1. face-centered cubic Rh, isolated Hf impurity: ML-r2SCAN E_sol relative to the pure solute element -2.62 eV
2. Cu2Sn3SbO12 (P-3m1): ML-r²SCAN+U K0 170 GPa
3. FeMoNa₄O₈Pd (C2/c, No. 15): ML-r²SCAN+U effective mass (holes) 8.9 m_0
4. LaZr2SiTc3Ni9 (I4/mmm): ML-r2SCAN intraband plasma frequency 2.64 eV
5. CuAu(101) on Si3N4(0001) (β-silicon nitride structure): ML-r²SCAN+rVV10 with HSE06 band edges Schottky barrier to the conduction band 4.02 eV
6. Ba7Cu4Tc2S8F15 (P2): ML-HSE06 predicted Eg 0.52 eV
7. (101̄2)-oriented Hf₃In₃Rh₂ surface (P6̄2m, No. 189): ML-r2SCAN surface energy σ 1.63 J/m^2
8. (110)-oriented cubic MoNa₂O₄ surface: ML-r²SCAN+U+rVV10 valence band maximum below the vacuum level 6.47 eV
9. Ta2Cr3NiBi3Te11 (P21/m): ML-r²SCAN+rVV10 intraband plasma frequency 1.40 eV
10. interface of Sr₀.₅Ba₀.₅TiO₃ with Ca₀.₅Sr₀.₅ZrO₃, strained to Na₀.₅Ag₀.₅TaO₃ (001): an ML model of a dielectric-dependent hybrid + SOC (remark: this method failed a lab check) valence band discontinuity ΔEv (positive if higher in Ba₀.₅Sr₀.₅TiO₃) 0.82 eV
11. GdK₂O₈RbV₂ (P3̄m1, No. 164), neutral vacant O site, O-rich: ML-r2SCAN formation enthalpy 5.51 eV
12. Fe7Si (Pm-3), Si migration by the vacancy mechanism, path: the easiest: ML-r²SCAN on a learned potential's paths migration energy 1.62 eV
13. NaMg6GaS8 (Fm-3m), at 300 K: ML-r²SCAN+rVV10 lattice thermal conductivity κl in the absence of isotopic disorder 4.1 W m⁻¹ K⁻¹
14. La₁₅O₁₆S₈Se₄Tc (Pm, No. 6): ML-HSE06 predicted Eg 2.10 eV
15. ZnC2 (P42/mnm), B on C's site: ML-r²SCAN with HSE06 band edges (remark: further charges may be stable) trap level Et − Ev (0/-) 1.52 eV
16. a-ZrO₂ with a crystalline IrMo metal gate, with 7 interfacial O atoms per nm²: ML-r2SCAN (remark: a learned potential made the glass; this method failed a lab check) Φm,eff 5.12 eV
17. glassy Si₀.₄₈Ta₀.₃₆Al₀.₁₆O₁.₀₅N₀.₇: an ML model of a learned potential density (d) 4.87 g/cm³
18. As₂BeO₁₁Ra₃Si (Cm, No. 8): ML-r2SCAN K0 65 GPa
19. AlAsGe₄ (Pmn2₁, No. 31), temperature: 300: ML-r2SCAN isotropic average of the lattice thermal conductivity tensor at 300 K without isotopic disorder (phonon Boltzmann equation, r2SCAN meta-GGA) 38 W m⁻¹ K⁻¹
20. glassy 59.5BaO-37.9SrO-2.6Al₂O₃ (mol%): ML-r²SCAN+rVV10 (remark: a learned potential made the glass) E-modulus 41.4 GPa
21. Ga₅Ge₃In₅Si₂Zn₅ (Fm3̄m, No. 225): ML-r2SCAN predicted Eg 0.00 eV
22. N₄NbZr₃ (Cmmm, No. 65): ML-r2SCAN formation energy per atom -1.75 eV per atom
23. Ca5Sn2As6 (P2/m): ML-HSE06 clamped-ion dielectric permittivity ε(∞) 10.1
24. monolayer ZrS2 on Pd(100): ML-r²SCAN+rVV10 with HSE06 band edges (remark: this method failed a lab check) Schottky barrier to the conduction band 0.63 eV
25. amorphous Lu0.6P0.4O1.9 on InGaP2: ML-r²SCAN with hybrid band edges (remark: a learned potential made the glass; this method failed a lab check) electron injection barrier 3.08 eV
26. ErGa₃ on top of InGaAs₂ (001): ML-r²SCAN with HSE06 band edges (remark: this method failed a lab check; 4f levels left out) Schottky barrier to the conduction band -0.31 eV
27. (101̄0)-oriented Ni₂O₃Zn surface (P3̄m1, No. 164), from the bulk band edges: ML-r2SCAN valence band maximum below the vacuum level 6.54 eV
28. (32̄1̄2)-oriented C₇GeHf₃Zr₃ surface (R3̄, No. 148): an ML model of the study of adsorption in HSE06 (starting from r²SCAN's structures) HSE06 adsorption energy of S -1.39 eV
29. GeO₆PSb (Pbcn, No. 60): ML-HSE06 predicted Eg 4.84 eV
30. Sr6MnCoO10 (R-3m): ML-r²SCAN+U shear modulus μ 63 GPa
31. CdCN₂ (112̄0) with a cubic HfO₂ (111) overlayer: ML-r²SCAN+rVV10 (remark: this method failed a lab check) work of separation per unit area 0.99 J/m^2
32. NbO₆Sr₂Y (P2₁/c, No. 14), neutral vacant Y site, Y-rich: ML-r2SCAN formation enthalpy 13.43 eV